Rough figures, taken from calculations and perturbed at random.

For the Al dopant occupying Si site 1 in plane 1 of an amorphous Ti0.50Si0.50 contact to Si (1 Ti and 4 Si nearest neighbors, sample 23), the segregation energy from the bulk expected from approximate HSE06 (VASP, unrelaxed, k points: 2) is about -0.94 eV.
The unrelaxed work of separation obtained with approximate r2SCAN for crystalline Ir3Tc on a-ZrO2 (remark: a learned potential made the glass) is 1.34 J/m².
In the case of a lanthanum–vacancy defect pair (LaHf–VO) in HfSiO4 (#141), the transition level below conduction band (-1/-2) from approximate HSE06 is 1.28 eV.
The approximate HSE06 binding energy (positive if they attract) (between neutral defects) for a carbon–carbon defect pair (CP–CP) in ZB InP (remark: the host may rearrange around C_P–C_P(0)) is 1.4 eV.
The approximate r²SCAN+rVV10 with HSE06 band edges valence offset (film less substrate) for InSe(0001) [P-6m2] on Li3P(0001) is -0.89 eV.
